K2Si4O9 [P6_3/m, hexagonal]
functional: ML-HSE
predicted band gap: 6.75 eV

Ba3ZnTeSeS2 [C2/m]
functional: ML-DD-r²SCANH with spin-orbit coupling
predicted band gap: 2.70 eV

Al6W7(PO4)6Te14 [P3, trigonal]
functional: ML-HSE06+D3
predicted band gap: 1.16 eV

rubidium sodium lithium telluride (Rb2NaLiTe2) [Ibam, orthorhombic]
functional: ML-HSE
predicted band gap: 3.04 eV

potassium lead iridium oxide (K3PbIrO6) [R-3c, rhombohedral]
functional: ML-HSE
predicted band gap: 1.34 eV

CsTlSiTe2S [C2/m]
functional: ML-HSE
predicted band gap: 2.26 eV

Hf4C3S [Cm, monoclinic]
functional: ML-HSE
predicted band gap: 0.00 eV

Sc3SeS3 [Cc]
functional: ML-HSE
predicted band gap: 0.00 eV